# Surrogate-model predictions for possibly hypothetical materials (not calculations)

crystal & space group & case & method & remark & (0/−) thermodynamic transition level above the valence band edge [eV] \\
\hline
Ba2NF & Fd-3m & S on F's site & ML-HSE06 & further charges may be stable & 0.4 \\
TaCa$_{2}$N$_{3}$ & No. 64 & antisite N on the Ca sublattice (N$_{Ca}$) & ML-HSE06 & further charges may be stable & 1.5 \\
CdSiN$_{2}$ & No. 166 & substitutional Ag impurity at the Cd site (Ag$_{Cd}$) & ML-r2SCAN with HSE06 band edges & further charges may be stable & 0.8 \\
magnesium monoxide & - & substitutional Li impurity at the Mg site (Li$_{Mg}$) & ML-HSE06 & further charges may be stable & 0.4 \\